Provenance: each value below was estimated by a machine-learned model emulating the named method, and none was calculated or measured. Some random noise has been added.

With surrogate r2SCAN, the solute segregation energy (energy with the dopant at its preferred interface site less that with it in the semiconductor) for the Ta_i defect at the interface between Mo and Ge(110) (remark: an idealized interface) is about -3.8 eV.
The surrogate r2SCAN functional places the minimum segregation energy (interface minus semiconductor interior, at the most favourable site) for an interface between Eu and Ge(001) containing one Mo atom in an interstitial position (remark: an idealized interface) at -4.2 eV.
The predicted segregation energy (final minus initial energy as the dopant leaves the semiconductor interior for the best interface site) for the vanadium interstitial at the Pd/Ge(001) interface (remark: an idealized interface), using surrogate r2SCAN, is about -2.6 eV.
For B occupying one Si site placed at the V (bcc)-on-Si(110) interface (remark: an idealized interface), we find the surrogate r2SCAN bulk-to-interface segregation energy to be about -1.7 eV.
For the Cr interstitial at the boundary between Si(001) and a film of CoAl (CsCl type) (remark: an idealized interface), surrogate r2SCAN gives the bulk-to-interface segregation energy as -1.9 eV.
In the case of the La/Si(110) interface with an extra Zn atom between lattice sites (remark: an idealized interface), the energy of segregation (dopant at the optimal interface site minus dopant in the semiconductor) from surrogate r2SCAN is -2.13 eV.
Our surrogate r2SCAN estimate of the interfacial segregation energy for interstitial Li at the interface between Nb3Ga2 (relaxed from COD 1523839) and Si(110) (remark: an idealized interface) is about -0.9 eV.
The surrogate r2SCAN prediction for the bulk-to-interface transfer energy (dopant energy at the best interface site minus that in the semiconductor) of an interface between Cr3Ge and SiGe(001) containing In at a site normally held by Si (remark: an idealized interface) is about -1.3 eV.
The surrogate r2SCAN data give the dopant segregation energy for one Fe atom in an interstitial position at the interface between Hf2Si (CuAl2 type) and SiGe(001) (remark: an idealized interface) as -2.32 eV.
What does surrogate r2SCAN give for the solute segregation energy (energy with the dopant at its preferred interface site less that with it in the semiconductor) of S at an interstitial site at the boundary between SiGe(001) and a film of Y3Si5 (AlB2 type with ordered vacancies) (remark: an idealized interface)? about -3.00 eV.
